Values estimated by a neural network for real and hypothetical materials (not simulated directly):

| Crystal | Space group | Case | Method | Remark | Transition level above valence band (0/-1) [eV] |
|---|---|---|---|---|---|
| V₂MgAg₂BaO₈ | P3̄ | vacancy on the magnesium sublattice (v(Mg)) | ML-r2SCAN with HSE06 band edges | further charges may be stable | 1.00 |
| In₂Ba₃O₆ | I4/mmm | potassium substituting for barium (KBa) | ML-r2SCAN with HSE06 band edges | further charges may be stable | 0.33 |
| strontium tungstate (SrWO₄) | P4/nbm | lithium substituting for strontium (LiSr) | ML-r2SCAN with HSE06 band edges | further charges may be stable | 1.32 |
| Fr2K5Na4SnSb2As3 | P21/c | As vacancy | ML-r2SCAN with HSE06 band edges | further charges may be stable | 1.29 |
| Mg₃CaSiN₄ | I4₁/a | iridium substituting for silicon (IrSi) | ML-r2SCAN with HSE06 band edges | further charges may be stable | 2.46 |
| BiLaO₄ | C2/c | boron substituting for bismuth (BBi) | ML-r2SCAN with HSE06 band edges | further charges may be stable | 1.80 |
| Cu2BeSiSe4 | I-42m | Gd on Cu's site | ML-r2SCAN with HSE06 band edges | further charges may be stable; 4f levels left out | 1.50 |
| Cu2BeSiS4 | I-42m | W on S's site | ML-DD-RSH-CAM | further charges may be stable | 2.06 |
| ZnMg₂O₃ | P3̄m1 | sodium substituting for magnesium (NaMg) | ML-r2SCAN with HSE06 band edges | further charges may be stable | 0.97 |
| Mo₄BiCs₅O₁₆ | C2/c | niobium substituting for molybdenum (NbMo) | ML-r2SCAN with HSE06 band edges | further charges may be stable | 1.40 |
| germanium disulfide (GeS₂) | Fdd2 | boron substituting for germanium (BGe) | ML-r2SCAN+rVV10 with HSE06 band edges | further charges may be stable | 1.23 |
| C₃₄H₂₂N₂S₆ | P1̄ | indium substituting for hydrogen (InH) | ML-DD-RSH-CAM | further charges may be stable | 2.46 |
| Sr₃₂Se₃₁ | Pm3̄m | fluorine substituting for selenium (FSe) | ML-r2SCAN+rVV10 with HSE06 band edges | further charges may be stable | 1.81 |
| Na8LiSn2H3O10 | P21/c | Cr on Li's site | ML-r2SCAN with HSE06 band edges | further charges may be stable | 4.43 |
| SnBiSbO₆ | P3̄1c | nitrogen substituting for oxygen (NO) | ML-DD-RSH-CAM | further charges may be stable | 1.85 |
| barium oxide (BaO) | P6₃/mmc | fluorine substituting for oxygen (FO) | ML-r2SCAN with HSE06 band edges | further charges may be stable | 4.10 |